Properties predicted by machine learning for known or invented materials.

Compound & Space group & Method & Result \\
\hline
triclinic Ba$_3$NdO$_{10}$STa & P$\bar{1}$ & ML-r²SCAN & hole effective mass 5.1 mₑ \\
monoclinic AgK$_4$O$_4$P & P2$_1$/m & ML-r²SCAN & hole effective mass 1.50 mₑ \\
monoclinic Li$_3$S$_{12}$Si$_3$V$_2$ & P2$_1$/c & ML-r2SCAN+U & hole effective mass 5.5 mₑ \\
tetragonal ordered RbSrAs$_{0.5}$P$_{0.5}$ & P4mm & ML-r2SCAN+rVV10 & hole effective mass 2.10 mₑ \\
Ca2CoSbO6 & P21/c & ML-r2SCAN+U & hole effective mass 2.46 mₑ \\
rhombohedral Ag$_8$I$_6$Se & R$\bar{3}$ & ML-r²SCAN & hole effective mass 1.22 mₑ \\
CNO3 & P-4c2 & ML-r²SCAN & hole effective mass 5.1 mₑ \\
monoclinic Br$_4$InNaSr & P2$_1$/m & ML-r2SCAN+U+rVV10 & hole effective mass 1.56 mₑ \\
monoclinic O$_9$Ta$_3$Y & P2$_1$/m & ML-r²SCAN & hole effective mass 3.21 mₑ \\
monoclinic GaO$_6$PdTe & C2/c & ML-r²SCAN & hole effective mass 2.26 mₑ \\
Ag2ZnGeTe2Se2 & C2 & ML-r2SCAN+rVV10 & hole effective mass 0.53 mₑ \\
monoclinic MnO$_6$Sc$_2$Zr & P2$_1$/c & ML-r2SCAN+U & hole effective mass 9.2 mₑ \\
Sr2P2Se6 & P21/c & ML-r2SCAN+rVV10 & hole effective mass 1.87 mₑ \\
CsBr3 & Pnma & ML-r2SCAN+rVV10 & hole effective mass 4.7 mₑ \\
orthorhombic La$_2$S$_5$Zr & Pnma & ML-r²SCAN & hole effective mass 0.72 mₑ \\
monoclinic C$_5$H$_{12}$IP & P2$_1$/c & ML-r2SCAN+rVV10 & hole effective mass 6.5 mₑ \\
Ge4Te3Se & R3m & ML-r2SCAN+rVV10 & hole effective mass 0.184 mₑ \\
Ca8V7PO22 & P3c1 & ML-r2SCAN+U & hole effective mass 6.3 mₑ \\
triclinic C$_{32}$H$_{16}$I$_2$N$_8$Sn & P$\bar{1}$ & ML-r2SCAN+rVV10 & hole effective mass 3.14 mₑ \\
triclinic C$_5$H$_{12}$MnN$_2$O$_9$ & P$\bar{1}$ & ML-r2SCAN+U & hole effective mass 16.9 mₑ \\
monoclinic Cu$_3$F$_4$H$_8$Nb$_2$O$_{12}$P$_4$ & P2$_1$/c & ML-r2SCAN+rVV10 & hole effective mass 10.1 mₑ \\
orthorhombic GdO$_6$TlW & Ima2 & ML-r²SCAN & hole effective mass 3.03 mₑ \\
monoclinic ordered Sr$_{0.5}$Ca$_{0.5}$ZnSiSe$_4$ & C2/m & ML-r2SCAN+rVV10 & hole effective mass 1.05 mₑ \\
triclinic Ag$_2$F$_6$H$_{20}$O$_6$P$_4$S$_2$Sn$_{22}$ & P$\bar{1}$ & ML-r2SCAN+rVV10 & hole effective mass 1.53 mₑ \\
monoclinic Ca$_4$O$_{24}$Pt$_4$TeW$_3$ & P2$_1$/m & ML-r²SCAN & hole effective mass 4.8 mₑ \\
Rb2HfF6 & C2/m & ML-r²SCAN & hole effective mass 16.3 mₑ \\
Ca2LaCd2Ge2O8(AsO4) & I41/acd & ML-r²SCAN & hole effective mass 5.2 mₑ \\
triclinic O$_{13}$Rb$_2$Sn$_3$Te$_2$ & P1 & ML-r²SCAN & hole effective mass 8.8 mₑ \\
SrAgF4 & P42/mmc & ML-r²SCAN & hole effective mass 14.5 mₑ \\
orthorhombic Lu$_3$MoN$_9$W$_2$ & Ccce & ML-HSE06 with spin-orbit coupling where it matters, averaged at 300 K, over all directions & average hole effective mass (HSE06) 1.13 mₑ \\
BaAg2F4 & I41/a & ML-r²SCAN & hole effective mass 10.5 mₑ \\
cubic Ba$_4$KO$_{12}$Sb$_3$ & Im$\bar{3}$m & ML-r²SCAN & hole effective mass 2.67 mₑ \\